Estimated by a model fitted to DFT

With ML-estimated r2SCAN+rVV10, we obtain for a cubic NiAl(110)/cubic LaSn3(100) junction a work per unit area to separate the interface into two free surfaces of 1.93 J m⁻². Calculations on a tetragonal Ta2Si(101)/cubic MgPd(111) junction with ML-estimated r2SCAN+rVV10 yield a work per unit area to separate the interface into two free surfaces of 3.48 J m⁻². Calculations on a tetragonal VNi3(112)/tetragonal MgH2(100) junction with ML-estimated r2SCAN+rVV10 (remark: this method failed a lab check: work of separation) yield a work per unit area to separate the interface into two free surfaces of 2.58 J m⁻². Calculations on a tetragonal VNi3(001)/tetragonal MoSi2(101) junction with ML-estimated r2SCAN+rVV10 yield a work per unit area to separate the interface into two free surfaces of 4.48 J m⁻². Calculations on a cubic ScNiBi(100)/monoclinic Li3TaO4(001) junction with ML-estimated r2SCAN+rVV10 yield a work per unit area to separate the interface into two free surfaces of 1.16 J m⁻². Calculations on Pm-3m LaMg(100) on F-43m InP(100) with ML-estimated r2SCAN+rVV10 (remark: this method failed a lab check: work of separation) yield a work per unit area to separate the interface into two free surfaces of 2.86 J m⁻². Calculations on a body-centered cubic Li(111)/palmierite-type Ba3P2O8(0001) junction with ML-estimated r2SCAN+rVV10 (remark: this method failed a lab check: work of separation) yield a work per unit area to separate the interface into two free surfaces of 0.69 J m⁻². With ML-estimated r2SCAN+rVV10, we obtain for P63/mmc Ti2AlN(0001) on R-3m RbHoS2(0001) (remark: this method failed a lab check: work of separation) a work per unit area to separate the interface into two free surfaces of 0.36 J m⁻². Calculations on a body-centered cubic Na(100)/rhombohedral Ba3As2O8(0001) junction with ML-estimated r2SCAN+rVV10 (remark: this method failed a lab check: work of separation) yield a work per unit area to separate the interface into two free surfaces of 0.51 J m⁻². With ML-estimated r2SCAN+rVV10, we obtain for a hexagonal YB2(10-10)/orthorhombic LaScO3(100) junction (remark: this method failed a lab check: work of separation) a work per unit area to separate the interface into two free surfaces of 2.35 J m⁻². Calculations on a hexagonal Zr(0001)/tetragonal CsAgO(110) junction with ML-estimated r2SCAN+rVV10 (remark: this method failed a lab check: work of separation) yield a work per unit area to separate the interface into two free surfaces of 2.19 J m⁻². Calculations on Cmce CoGe2(111) on Pnma SrRuO3(010) with ML-estimated r2SCAN+rVV10 yield a work per unit area to separate the interface into two free surfaces of 2.34 J m⁻². With ML-estimated r2SCAN+rVV10, we obtain for a t-ZrO2(101)/cubic MgRh2O4(111) junction a work per unit area to separate the interface into two free surfaces of 1.44 J m⁻². With ML-estimated r2SCAN+rVV10, we obtain for Fm-3m ZrO2(110) on Cc Cu2GeS3(010) a work per unit area to separate the interface into two free surfaces of 1.49 J m⁻². Calculations on a hexagonal Zn(0001)/orthorhombic Ag2GeO3(001) junction with ML-estimated r2SCAN+rVV10 (remark: this method failed a lab check: work of separation) yield a work per unit area to separate the interface into two free surfaces of 1.78 J m⁻². Calculations on an orthorhombic CoB(210)/cubic BaMoO3(100) junction with ML-estimated r2SCAN+rVV10 yield a work per unit area to separate the interface into two free surfaces of 2.35 J m⁻².